According to an ML model of a dielectric-dependent hybrid+SOC, the junction between Pb$_{0.5}$Ba$_{0.5}$ZrO$_3$ and BiScO$_3$, pseudomorphic on SrHfO$_3$(001) (remark: this method failed a lab check) has a conduction band offset ΔE$_c$ (positive if lower in Ba$_{0.5}$Pb$_{0.5}$ZrO$_3$) of -0.6 eV.